Machine-learning estimates, not calculations

monoclinic ZrO2, N atom occupying an O site next to Sb substituting for Zr
functional: surrogate HSE06
binding energy of the complex formed via N_O(+5) + Sb_Zr(+1) → N_O–Sb_Zr(+6): -0.67 eV

zinc-blende SiGe, nearest-neighbor pair of interstitial chromium and antimony replacing a silicon atom, an ordered alloy
functional: ML-estimated HSE06
binding energy (Fermi level at the conduction band's bottom): 0.22 eV

zinc-blende ZnS, Mg_Zn-V_Zn pair
functional: estimated HSE06
binding energy associated with Mg_Zn(0) + v_Zn(0) → Mg_Zn–v_Zn(0): 0.21 eV

wurtzite GaN, vacant N site in the first coordination shell of Se on the N sublattice
functional: surrogate HSE06
binding energy (positive if they attract) (between neutral defects): 1.23 eV

bixbyite scandium oxide, vanadium diffusing interstitially, net charge 0
functional: surrogate r²SCAN
migration barrier: 1.83 eV

polar orthorhombic HfO2, +1 state of Re in interstitial configuration
functional: ML-estimated HSE06
migration barrier: 2.64 eV

rhombohedral LaAlO3, Mg-on-Al substitution with Sn substituting for La as its nearest neighbour
functional: ML-HSE06
binding energy for E_F pinned at the valence band's top: 0.37 eV

HfZrO4 [Pc], Ca_Zr-N_O complex, an ordered alloy
functional: ML-predicted HSE06
neutral binding energy: 2.45 eV

tetragonal SrTiO3, As atom occupying a Sr site paired with a Zr atom occupying a Ti site
functional: surrogate HSE06
remark: shallow levels aren't counted
transition level above valence band (+1/-1): 2.77 eV

bixbyite In2O3, complex of Be in place of one In atom and Zn in place of one In atom
functional: surrogate HSE06
remark: shallow levels aren't counted
+1/0 ionization level above the VBM: 0.89 eV

beta-Ga2O3, Al_Ga-Mo_Ga pair
functional: estimated HSE06
binding energy (positive if they attract) (Fermi level at the conduction band's bottom): -0.01 eV

hexagonal La2O3, Si on La's site next to interstitial Ni
functional: estimated HSE06
remark: shallow levels aren't counted
ε(+2/+1) referenced to the valence band edge: 2.73 eV

AlN [P63mc], Re_i, q = +1, wurtzite
functional: estimated r2SCAN
diffusion barrier: 2.19 eV

WSe2 [P63/mmc], B interstitial [+3], bulk 2H
functional: ML-estimated r2SCAN
migration barrier: 1.03 eV

θ-Al2O3 [C2/m], nearest-neighbour configuration of the Hf-on-Al substitution and B substituting for Al
functional: ML-estimated HSE06
energy released by the reaction B_Al(+1) + Hf_Al(+1) → B_Al–Hf_Al(+2): -0.21 eV

zinc-blende GaAs, extra, interstitial Cu atom beside N at an As site
functional: surrogate HSE06
binding energy evaluated at the conduction band's bottom: 0.61 eV

HfSiO4 [I41/amd], interstitially diffusing Al in the -1 charge state, zircon-type
functional: surrogate HSE06
rate-limiting migration barrier: 0.98 eV

cubic BAs, one I atom in place of a host As atom with Ga at a site normally held by B as its nearest neighbour
functional: estimated HSE06
binding energy (positive if they attract) (Ga_B(0) + I_As(+2) → Ga_B–I_As(+2)): 0.1 eV

C [Fd-3m], nearest-neighbor pair of O in place of one C atom and N substituting for C
functional: surrogate HSE06
remark: shallow levels aren't counted
thermodynamic charge transition level (0/-1) from the valence band: 3.42 eV

α-quartz SiO2 [P3221], P occupying one O site adjacent to an extra O atom between lattice sites
functional: ML-predicted HSE06
reaction energy gain for P_O(+1) + O_i(0) → P_O–O_i(+1): 4.83 eV

TiO2 [I41/amd], interstitial tungsten diffusion, anatase, charge +3
functional: estimated r2SCAN
energy barrier for diffusion (excluding formation): 1.78 eV

4H-SiC [P63mc], Cl_C-Cl_C complex
functional: ML-estimated HSE06
binding energy of the complex formed via Cl_C(-1) + Cl_C(0) → Cl_C–Cl_C(-1): 0.93 eV

β-Si3N4, interstitial H directly beside Ga at a site normally held by N
functional: ML-predicted HSE06
remark: shallow levels aren't counted
(+2/+1) level measured from the valence band maximum: 0.91 eV

quartz-type GeO2, complex of tellurium on the oxygen site and a V_O vacancy
functional: estimated HSE06
remark: shallow levels aren't counted
transition level above valence band (+3/+2): 0.59 eV

rock-salt MgO, B on Mg's site next to interstitial Cu
functional: estimated HSE06
binding energy (attraction positive) for B_Mg(+1) + Cu_i(+1) → B_Mg–Cu_i(+2): 0.96 eV

zircon-type ZrSiO4, vacancy on the O sublattice paired with the Mg-on-Si substitution at nearest-neighbour distance
functional: surrogate HSE06
defect-pair binding energy for Mg_Si(-2) + v_O(+2) → Mg_Si–v_O(0): 2.74 eV

h-boron nitride [P6<sub>3</sub>/mmc], pair made of vanadium at an interstitial site and Fe at an interstitial site
functional: ML-DFT-HSE06
remark: shallow levels aren't counted
(+3/+2) triple donor level above the valence band: 1.42 eV

CuAu-I ordered InGaAs2, Mg on the In sublattice as a nearest neighbour of W substituting for Ga, an ordered alloy
functional: ML-estimated HSE06
binding energy associated with Mg_In(-1) + W_Ga(+1) → Mg_In–W_Ga(0): 0.28 eV

Cu2O [Pn-3m], Al atom occupying a Cu site next to Sc substituting for Cu
functional: ML-predicted HSE06
binding energy with the Fermi level at mid-gap: -0.32 eV

diamond cubic Si [Fd-3m], Cl_i-Li_i pair
functional: ML-estimated HSE06
remark: shallow levels aren't counted
+2/+1 ionization level above the VBM: 0.67 eV

zinc-blende AlAs, diffusing Ca interstitials [+2]
functional: surrogate r2SCAN
long-range migration barrier: 1.56 eV

zinc-blende InP, Ta_In substitutional defect immediately neighbouring a single Se atom replacing P
functional: estimated HSE06
Fermi-level-dependent binding energy at mid-gap: -0.54 eV